Machine-learning estimates, not calculations

Crystal, Functional, Work of separation [J/m²]
orthorhombic ZrGe2 (021)/antifluorite Rh2P (110) interface, ML-estimated r2SCAN+rVV10, 2.74